Within ML-r²SCAN+rVV10, NbSi2 (0001) covered by Cu (001) (remark: this method failed a lab check) is found to have an interfacial work of separation of 3.53 J/m².
Within ML-r²SCAN+rVV10, NiSi2 (111) covered by NiAl (110) (remark: this method failed a lab check) is found to have an interfacial work of separation of 2.52 J/m².
Within ML-r²SCAN+rVV10, BaWO4 (001) covered by Os (0001) (remark: this method failed a lab check) is found to have an interfacial work of separation of 0.86 J/m².
Within ML-r²SCAN+rVV10, Hf-terminated HfB2 (0001) covered by Pt (001) (remark: this method failed a lab check) is found to have an interfacial work of separation of 6.35 J/m².
Pb(111) on VB(101) (CrB structure) was studied in ML-r²SCAN+rVV10 (remark: this method failed a lab check), where its interfacial work of separation equals 1.82 J/m².
Within ML-r²SCAN+rVV10, Au(001) on LaInO3(010) (orthorhombic perovskite structure) (remark: this method failed a lab check) is found to have an interfacial work of separation of 1.57 J/m².
Ni(001) on B-ended HfB2(0001) (aluminium diboride structure) was studied in ML-r²SCAN+rVV10 (remark: this method failed a lab check), where its interfacial work of separation equals 5.51 J/m².
Pt(001) on MoSi2(001) (molybdenum disilicide structure) was studied in ML-r²SCAN+rVV10 (remark: this method failed a lab check), where its interfacial work of separation equals 5.15 J/m².
Within ML-r²SCAN+rVV10, MoN (10−10) covered by TiN (001) (remark: this method failed a lab check) is found to have an interfacial work of separation of 2.14 J/m².
Ti-terminated CaTiO3 (010) covered by Pt (111) was studied in ML-r²SCAN+rVV10 (remark: this method failed a lab check), where its interfacial work of separation equals 1.31 J/m².
Within ML-r²SCAN+rVV10, Cd(0001) on CoSi2(110) (fluorite structure) (remark: this method failed a lab check) is found to have an interfacial work of separation of 1.69 J/m².
Within ML-r²SCAN+rVV10, Ti2N (110) covered by CuAu (101) (remark: this method failed a lab check) is found to have an interfacial work of separation of 3.18 J/m².
Within ML-r²SCAN+rVV10, Ag(001) on SiO2(110) (rutile structure) (remark: this method failed a lab check) is found to have an interfacial work of separation of 0.76 J/m².
Mo(110) on TaSi2(10−11) (C40 structure) was studied in ML-r²SCAN+rVV10 (remark: this method failed a lab check), where its interfacial work of separation equals 4.32 J/m².
Within ML-r²SCAN+rVV10, NaF (110) covered by Os (0001) (remark: this method failed a lab check) is found to have an interfacial work of separation of 0.60 J/m².
Co(0001) on BeAl2O4(101) (olivine structure) was studied in ML-r²SCAN+rVV10 (remark: this method failed a lab check), where its interfacial work of separation equals 1.42 J/m².
B-terminated NbB2 (0001) covered by Cr (110) was studied in ML-r²SCAN+rVV10 (remark: this method failed a lab check), where its interfacial work of separation equals 5.00 J/m².
Within ML-r²SCAN+rVV10, Al2SiO5 (101) covered by Ni (001) (remark: this method failed a lab check) is found to have an interfacial work of separation of 1.14 J/m².
Within ML-r²SCAN+rVV10, Fe(110) on Ti-ended Ti2SnC(0001) (211 MAX structure) (remark: this method failed a lab check) is found to have an interfacial work of separation of 4.76 J/m².
N-terminated Ta2N (−12−11) covered by W (110) was studied in ML-r²SCAN+rVV10 (remark: this method failed a lab check), where its interfacial work of separation equals 4.41 J/m².
Pb-terminated PbTiO3 (100) covered by Be (0001) was studied in ML-r²SCAN+rVV10 (remark: this method failed a lab check), where its interfacial work of separation equals 0.64 J/m².
Within ML-r²SCAN+rVV10, C-terminated Ti3AlC (001) covered by Rh (111) (remark: this method failed a lab check) is found to have an interfacial work of separation of 4.86 J/m².
LiTaO3 (10−10) covered by Bi (0001) was studied in ML-r²SCAN+rVV10 (remark: this method failed a lab check), where its interfacial work of separation equals 0.30 J/m².
ZnO (10−10) covered by Rh (111) was studied in ML-r²SCAN+rVV10 (remark: this method failed a lab check), where its interfacial work of separation equals 1.86 J/m².